Mg(0001) in contact with spinel-type MgAl₂O₄(001) | ML-r²SCAN+rVV10 (remark: this method failed a lab check) | work of adhesion (at most twice the metal's surface energy) 0.465 J/m²
NiAl(110) in contact with lithium niobate-type LiTaO₃(101̄0) | ML-r²SCAN+rVV10 (remark: this method failed a lab check) | work of adhesion (at most twice the metal's surface energy) 0.99 J/m²
CuPd(110) in contact with aluminium diboride-type ScB₂(101̄1) | ML-r²SCAN+rVV10 (remark: this method failed a lab check) | work of adhesion (at most twice the metal's surface energy) 3.53 J/m²
Pb(001) in contact with FeB-type HfSi(210) | ML-r²SCAN+rVV10 (remark: this method failed a lab check) | work of adhesion (at most twice the metal's surface energy) 0.93 J/m²
Ir(111) in contact with ζ-Fe2N-type W₂C(101) | ML-r²SCAN+rVV10 (remark: this method failed a lab check) | work of adhesion (at most twice the metal's surface energy) 4.66 J/m²
Ga(010) on SrO-ended SrTiO3(001) (cubic perovskite structure) | ML-r²SCAN+rVV10 (remark: this method failed a lab check) | work of adhesion (at most twice the metal's surface energy) 0.81 J/m²
Tl(0001) on LaPO4(010) (monazite structure) | ML-r²SCAN+rVV10 (remark: this method failed a lab check) | work of adhesion (at most twice the metal's surface energy) 0.376 J/m²
Sn(100) in contact with orthorhombic perovskite-type LaInO₃(001) | ML-r²SCAN+rVV10 (remark: this method failed a lab check) | work of adhesion (at most twice the metal's surface energy) 0.93 J/m²
Al(001) in contact with rhombohedral trifluoride-type AlF₃(011̄2) | ML-r²SCAN+rVV10 (remark: this method failed a lab check) | work of adhesion (at most twice the metal's surface energy) 0.337 J/m²
Tl(0001) in contact with fluorite-type NiSi₂(111) | ML-r²SCAN+rVV10 (remark: this method failed a lab check) | work of adhesion (at most twice the metal's surface energy) 0.94 J/m²
Ni(001) in contact with B-type pentoxide-type Nb₂O₅(110) | ML-r²SCAN+rVV10 (remark: this method failed a lab check) | work of adhesion (at most twice the metal's surface energy) 1.55 J/m²
Hf(0001) on NbC(001) (rock salt structure) | ML-r²SCAN+rVV10 (remark: this method failed a lab check) | work of adhesion (at most twice the metal's surface energy) 3.64 J/m²